Formula; Method; Unrelaxed work of separation [J/m²]
1L SnS2 supported on RuAl (110); ML-r²SCAN+rVV10; 5.86
1L h-BN supported on TiN (100); ML-r²SCAN+rVV10; 0.41
1L SnS supported on graphite; ML-r²SCAN+rVV10; 0.31
1L GeS supported on Os (10-10); ML-r²SCAN+rVV10; 3.54